crystal & theory & remark & density [g/cm³] \\
\hline
amorphous InAsSbS (atomic ratio In:As:Sb:S = 12:32:33:23) & ML-r²SCAN+rVV10 & a learned potential made the glass & 5.24 \\
amorphous Hf50Sr25Si15Fe10 oxide & ML-r²SCAN+rVV10 & a learned potential made the glass & 6.63 \\
amorphous SnTaSeS (atomic ratio Sn:Ta:Se:S = 31:30:20:19) & ML-r²SCAN+rVV10 & a learned potential made the glass & 7.98 \\
amorphous FeSeS (atomic ratio Fe:Se:S = 33:25:42) & ML-r²SCAN+rVV10 & a learned potential made the glass & 4.10 \\
amorphous Si$_{18}$Zr$_{9.4}$Al$_{7.4}$B$_{4.3}$O$_{37.7}$N$_{23.1}$ & ML-r²SCAN+rVV10 & a learned potential made the glass & 3.46 \\
amorphous In49Zn28Fe18Sn5 oxide & ML-r²SCAN+rVV10 & a learned potential made the glass & 6.33 \\
amorphous B$_{22.3}$Si$_{16.3}$Al$_{2.1}$Zr$_{2.1}$O$_{24}$N$_{33.1}$ & ML-r²SCAN+rVV10 & a learned potential made the glass & 2.58 \\
amorphous GeSbSe (atomic ratio Ge:Sb:Se = 46:26:28) & ML-r²SCAN+rVV10 & a learned potential made the glass & 5.30 \\
amorphous KAsTeS (atomic ratio K:As:Te:S = 8:16:30:46) & ML-r²SCAN+rVV10 & a learned potential made the glass & 3.99 \\
amorphous GeSiAsTe (atomic ratio Ge:Si:As:Te = 20:9:19:52) & ML-r²SCAN+rVV10 & a learned potential made the glass & 5.05 \\
amorphous Ag69S31 oxide & ML-r²SCAN+rVV10 & a learned potential made the glass & 5.69 \\
amorphous WTe (atomic ratio W:Te = 26:74) & ML-r²SCAN+rVV10 & a learned potential made the glass & 6.90 \\
amorphous LaGaP (atomic ratio La:Ga:P = 25:13:62) & ML-r²SCAN & a learned potential made the glass & 4.86 \\
amorphous La$_{18.5}$Hf$_{8.3}$Nb$_{5.1}$Bi$_{4.4}$O$_{63.7}$ & ML-r²SCAN+rVV10 & a learned potential made the glass & 7.01 \\
amorphous Hf$_{18.9}$Y$_{10.8}$Si$_{7.4}$O$_{50.9}$N$_{11.9}$ & ML-r²SCAN+rVV10 & a learned potential made the glass & 7.07 \\
amorphous Ba$_{32.8}$La$_{7.7}$Si$_{5}$O$_{54.4}$ & ML-r²SCAN+rVV10 & a learned potential made the glass & 5.46 \\
amorphous Ta$_{22.3}$Mg$_{5.3}$Ti$_{3.8}$O$_{68.6}$ & ML-r²SCAN+rVV10 & a learned potential made the glass & 6.90 \\
amorphous Si45Zr45Ti10 oxynitride with 18% N & ML-r²SCAN+rVV10 & a learned potential made the glass & 4.03 \\
amorphous Ti82La18 oxynitride with 50% N & ML-r²SCAN+rVV10 & a learned potential made the glass & 4.68 \\
amorphous La91Al6Si3 oxide & ML-r²SCAN+rVV10 & a learned potential made the glass & 6.03 \\
amorphous Ge45Sb17Se38 & ML-r²SCAN+rVV10 & a learned potential made the glass & 5.10 \\
amorphous CaMgLa (atomic ratio Ca:Mg:La = 79:14:7) & ML-r²SCAN & a learned potential made the glass & 2.05 \\
amorphous FeZrLaB (atomic ratio Fe:Zr:La:B = 42:11:6:41) & ML-r²SCAN & a learned potential made the glass & 6.53 \\
a-Co₆₈P₁₈B₁₄ & ML-r²SCAN & a learned potential made the glass & 7.76 \\
amorphous Al68In19Co13 oxide & ML-r²SCAN+rVV10 & a learned potential made the glass & 4.22 \\
amorphous GaPTeSe (atomic ratio Ga:P:Te:Se = 13:10:74:3) & ML-r²SCAN+rVV10 & a learned potential made the glass & 5.36 \\
amorphous GeTeSe (atomic ratio Ge:Te:Se = 37:35:28) & ML-r²SCAN+rVV10 & a learned potential made the glass & 4.96 \\
amorphous Zn63Ge29Lu8 oxide & ML-r²SCAN+rVV10 & a learned potential made the glass & 5.60 \\
amorphous Sb74Y16B10 oxide & ML-r²SCAN+rVV10 & a learned potential made the glass & 5.47 \\
amorphous Hf$_{18.2}$Si$_{10.3}$Y$_{3.8}$La$_{2.1}$O$_{65.7}$ & ML-r²SCAN+rVV10 & a learned potential made the glass & 6.66 \\
amorphous Ta$_{19.9}$Al$_{12.2}$O$_{67.9}$ & ML-r²SCAN+rVV10 & a learned potential made the glass & 6.35 \\
amorphous FeBP (atomic ratio Fe:B:P = 64:29:7) & ML-r²SCAN & a learned potential made the glass & 6.92 \\